Surrogate-model predictions for possibly hypothetical materials.

[ML-r²SCAN] Y2PtAs2 [Ibam], (121) surface: surface energy γ = 0.94 J/m2
[ML-PBE0] hafnium germanate [#88] (remark: without LO-TO splitting): highest optical phonon frequency at Γ = 810 cm-1
[ML-r²SCAN] Fe2Si3Ga [#123]: formation energy per atom = -0.08 eV atom⁻¹
[ML-r²SCAN+rVV10] film of CuZn(110) on W2C(101) (remark: this method failed a lab check): interfacial cleavage energy = 3.18 J/m2